Rough figures, taken from calculations and perturbed at random

Crystal & Space group & Case & Theory & Remark & Result \\
\hline
hafnium dioxide (HfO2) & P21/c & vacancy-assisted diffusion of substitutional Ta on Hf sites, monoclinic, q=-3 & approximate r²SCAN & - & migration barrier along [0 0 1] 3.41 eV \\
aluminium oxide (Al2O3) & C2/m & interstitial Ta diffusion, θ-phase, q=+2, unpaired electrons: 1 & approximate r²SCAN & - & migration barrier along [0 0 1] 1.89 eV \\
GaN & P63mc & S migration by the vacancy mechanism, wurtzite, on N's site, paired with a vacancy of N, charge +2 & approximate r²SCAN & The guest and the vacancy have formal charges of one sign, so they may repel, and be kept together only by the definition & (0 0 1) in-plane migration barrier 4.37 eV \\
GaSb & F-43m & Sc migration by the vacancy mechanism, zinc-blende, on Ga's site, paired with a vacancy of Ga, charge -3 & approximate HSE06 & - & 3D migration barrier 1.84 eV \\
magnesia (MgO) & Fm-3m & vacancy-assisted diffusion of substitutional F on O sites, rock-salt, q=+3 & approximate r²SCAN & The guest and the vacancy have formal charges of one sign, so they may repel, and be kept together only by the definition & 3D migration barrier 1.03 eV \\
Ru & P63/mmc & Cr migration by the vacancy mechanism, hcp, on Ru's site, paired with a vacancy of Ru & approximate r²SCAN & - & 3D migration barrier 1.8 eV \\
BeO & P63mc & F migration by the interstitial mechanism, wurtzite, charge -1 & approximate r²SCAN & - & (0 0 1) in-plane migration barrier 0.87 eV \\
boron nitride (BN) & F-43m & interstitial Sb diffusion, zinc-blende, q=-1 & approximate HSE06 & - & 3D migration barrier 6.38 eV \\